Within an ML model of a dielectric-dependent hybrid with spin–orbit coupling, the Sr$_{0.5}$Pb$_{0.5}$Zr$_{0.25}$Ti$_{0.75}$O$_{3}$/CaSnO$_{3}$ interface, pseudomorphic on PbSnO$_{3}$(001) (remark: this method failed a lab check) is found to have a ΔE$_{c}$ (second layer relative to the first layer) of 0.23 eV.

Within an ML model of a dielectric-dependent hybrid with spin–orbit coupling, the β-Al$_{0.5}$In$_{0.5}$GaO$_{3}$/β-Al$_{0.75}$In$_{0.25}$GaO$_{3}$ interface, pseudomorphic on β-Al$_{1.5}$Ga$_{0.5}$O$_{3}$(−201) (remark: this method failed a lab check) is found to have a ΔE$_{c}$ (second layer relative to the first layer) of 0.54 eV.